Properties predicted by machine learning for possibly hypothetical materials (not simulated directly).

1. Re16NaZr15O48 [P1, triclinic]: ML-r²SCAN ΔHf -2.55 eV/atom
2. TlAg6Cu6Al11S24 [C2, monoclinic]: ML-r²SCAN ΔHf -0.86 eV/atom
3. Al3Ta6N4 [P-6m2, hexagonal]: ML-r²SCAN ΔHf -0.90 eV/atom
4. CaZnSnO4 [Imma, orthorhombic]: ML-r²SCAN ΔHf -2.15 eV/atom
5. AuCe7Ga24O48 [P1, triclinic]: ML-HSE ΔHf -2.27 eV/atom
6. Al6Au2CO [Fm-3m, cubic]: ML-r²SCAN ΔHf -0.74 eV/atom
7. Ba5V4O15 [P-3m1, trigonal]: ML-r²SCAN ΔHf -3.06 eV/atom
8. Ca4VP [P4/mmm]: ML-r²SCAN ΔHf -0.38 eV/atom
9. Y2Al6Si15Ge5Rh12 [R-3m, rhombohedral]: ML-r²SCAN ΔHf -0.66 eV/atom
10. NaCr2RhO8 [C2/m, monoclinic]: ML-r²SCAN ΔHf -1.69 eV/atom
11. Sr2Pd6Si [P-6m2, hexagonal]: ML-r²SCAN ΔHf -0.67 eV/atom
12. W28Nb3N48 [P31m]: ML-r²SCAN ΔHf -0.54 eV/atom
13. Hf2TiSnC [P4/mmm, tetragonal]: ML-r²SCAN ΔHf -0.61 eV/atom
14. CuBi4PdRh2 [I4/mmm, tetragonal]: ML-r²SCAN ΔHf -0.08 eV/atom
15. TaW17MoS35 [Cm, monoclinic]: ML-rev-vdW-DF2 ΔHf -0.81 eV/atom
16. Li7Ba4CaMg4SiO4(PO4)7 [P1, triclinic]: ML-r²SCAN ΔHf -2.88 eV/atom
17. HfMg2Au [P4mm, tetragonal]: ML-r²SCAN ΔHf -0.29 eV/atom
18. Fe3Ir4Pt4 [Immm, orthorhombic]: ML-r²SCAN ΔHf -0.14 eV/atom
19. Sc5Mg4Ag [P4/mmm, tetragonal]: ML-r²SCAN ΔHf -0.09 eV/atom
20. Ga8MoO12Se2 [Pm, monoclinic]: ML-HSE06+D3 ΔHf -1.79 eV/atom
21. Gd3LaO6 [R-3, rhombohedral]: ML-r²SCAN ΔHf -3.70 eV/atom
22. RaSr3Zr4O12 [I4mm, tetragonal]: ML-r²SCAN ΔHf -3.56 eV/atom
23. Nb6Mo5Pt [Immm, orthorhombic]: ML-r²SCAN ΔHf -0.22 eV/atom
24. NaHoZnAs2 [P4/nmm, tetragonal]: ML-r²SCAN ΔHf -0.98 eV/atom